amorphous Mg–Si–Y–O (21.4 at.% Mg, 11.3 at.% Si, 9.2 at.% Y and 58 at.% O) was studied in ML-DFT (r2SCAN) (remark: a learned potential made the glass), where its formation energy per atom (ΔE$_f$) equals -3.13 eV per atom.

amorphous GeSbTeSe (atomic ratio Ge:Sb:Te:Se = 28:12:37:23) was studied in ML-r2SCAN+D3 (remark: a learned potential made the glass), where its formation energy per atom (ΔE$_f$) equals -0.04 eV per atom.

amorphous Mg–Ta–Al–Si–O (14.8 at.% Mg, 10.6 at.% Ta, 8.7 at.% Al, 3.8 at.% Si and 62 at.% O) was studied in ML-DFT (r2SCAN) (remark: a learned potential made the glass), where its formation energy per atom (ΔE$_f$) equals -2.99 eV per atom.

amorphous Si–Ta–Y–Al–O (14.4 at.% Si, 12.5 at.% Ta, 2.9 at.% Y, 2.2 at.% Al and 67.9 at.% O) was studied in ML-DFT (r2SCAN) (remark: a learned potential made the glass), where its formation energy per atom (ΔE$_f$) equals -3.02 eV per atom.

amorphous Al–Si–O–N (22.6 at.% Al, 16.4 at.% Si, 49.4 at.% O and 11.6 at.% N) was studied in ML-DFT (r2SCAN) (remark: a learned potential made the glass), where its formation energy per atom (ΔE$_f$) equals -2.62 eV per atom.

Within ML-DFT (r2SCAN), amorphous Al–Ge–Zr–O (27.7 at.% Al, 5.7 at.% Ge, 4.6 at.% Zr and 62 at.% O) (remark: a learned potential made the glass) is found to have a formation energy per atom (ΔE$_f$) of -2.99 eV per atom.

amorphous Se94Y6 oxynitride with 37% N was studied in ML-DFT (r2SCAN) (remark: a learned potential made the glass), where its formation energy per atom (ΔE$_f$) equals -1.09 eV per atom.

amorphous Si–Ti–La–Mg–O (13 at.% Si, 10.5 at.% Ti, 8.3 at.% La, 4.3 at.% Mg and 63.8 at.% O) was studied in ML-DFT (r2SCAN) (remark: a learned potential made the glass), where its formation energy per atom (ΔE$_f$) equals -3.19 eV per atom.

amorphous GeTeSeS (atomic ratio Ge:Te:Se:S = 27:22:10:41) was studied in ML-r2SCAN+D3 (remark: a learned potential made the glass), where its formation energy per atom (ΔE$_f$) equals -0.15 eV per atom.

amorphous Si59Y26Ti9Al6 oxide was studied in ML-DFT (r2SCAN) (remark: a learned potential made the glass), where its formation energy per atom (ΔE$_f$) equals -3.18 eV per atom.

amorphous Si–La–O (23.9 at.% Si, 11.3 at.% La and 64.8 at.% O) was studied in ML-DFT (r2SCAN) (remark: a learned potential made the glass), where its formation energy per atom (ΔE$_f$) equals -3.19 eV per atom.

amorphous Si79Al14Sr7 oxynitride with 10% N was studied in ML-DFT (r2SCAN) (remark: a learned potential made the glass), where its formation energy per atom (ΔE$_f$) equals -2.75 eV per atom.